A fitted model's guesses for real and hypothetical materials (not calculations)

Task: estimate the ML-HSE06 result for tetragonal K6CaCl8 (P4/mbm).
Answer: predicted Eg 6.57 eV

Q: What does ML-HSE06 give for trigonal CsKNaSb (P-3m1)?
A: The predicted Eg is 1.05 eV.